Ta (110) [Im-3m]/HfZrO4 (001) [P-1] [baddeleyite (001)] Schottky contact by ML-r2SCAN+rVV10 with HSE06 band edges (remark: this method failed a lab check) → n-SBH 1.11 eV
CoPt (100) [P4/mmm]/LaYO3 (110) [Pnma] Schottky contact by ML-r2SCAN+rVV10 with HSE06 band edges (remark: this method failed a lab check) → n-SBH 3.10 eV
Cd (0001) [P63/mmc]/InAs (110) [F-43m] Schottky contact, lattice match 2 by ML-r2SCAN+rVV10 with HSE06 band edges (remark: this method failed a lab check) → n-SBH -0.30 eV
YSi2 (001) [I41/amd]/AlSb (100) [F-43m] Schottky contact, lattice match 2 by ML-r2SCAN+rVV10 with HSE06 band edges (remark: this method failed a lab check) → n-SBH 1.11 eV
SiTe2 (0001) [P-3m1]/La2Zr2O7 (110) [Fd-3m] Schottky contact by ML-r2SCAN+rVV10 with HSE06 band edges (remark: this method failed a lab check) → n-SBH 3.85 eV
Pm-3m NdZn(100) on Fm-3m GeTe(100) by ML-r2SCAN+rVV10 with HSE06 band edges (remark: this method failed a lab check; 4f levels left out) → n-SBH 0.25 eV
IrO2 (110) [P42/mnm]/CdS (10-10) [P63mc] Schottky contact by ML-r2SCAN+rVV10 with HSE06 band edges (remark: this method failed a lab check) → n-SBH 0.76 eV
TaO2 (100) [P42/mnm]/In5Cl9 (10-11) [R-3c] Schottky contact by ML-r2SCAN+rVV10 with HSE06 band edges (remark: this method failed a lab check) → n-SBH 0.57 eV
Fm-3m Pd(110) on Pm-3m RbAu(110) by ML-r2SCAN+rVV10 with HSE06 band edges (remark: this method failed a lab check) → n-SBH 0.00 eV
TiSi (001) [Pnma]/ZnGa2O4 (111) [Fd-3m] Schottky contact, lattice match 2 by ML-r2SCAN+rVV10 with HSE06 band edges (remark: this method failed a lab check) → n-SBH 0.26 eV
AuSn4 (001) [Ccce]/LiI (110) [Fm-3m] Schottky contact by ML-r2SCAN+rVV10 with HSE06 band edges (remark: this method failed a lab check) → n-SBH 2.89 eV
P42/mnm RuO2(110) on C2/c LaNbO4(010) by ML-r2SCAN+rVV10 with HSE06 band edges (remark: this method failed a lab check) → n-SBH 2.90 eV
Cu2GeTe3 (101) [Imm2]/Nd2O2S (0001) [P-3m1] Schottky contact by ML-r2SCAN+rVV10 with HSE06 band edges (remark: this method failed a lab check; 4f levels left out) → n-SBH 1.84 eV
Pm-3m LaSn3(100) on Fm-3m LiBr(100) by ML-r2SCAN+rVV10 with HSE06 band edges (remark: this method failed a lab check) → n-SBH 2.10 eV
Al (111) [Fm-3m]/CuAlSe2 (101) [I-42d] Schottky contact by ML-r2SCAN+rVV10 with HSE06 band edges (remark: this method failed a lab check) → n-SBH 1.07 eV
I41/amd Sn(110) on I41/amd TbPO4(110) by ML-r2SCAN+rVV10 with HSE06 band edges (remark: this method failed a lab check; 4f levels left out) → n-SBH 3.45 eV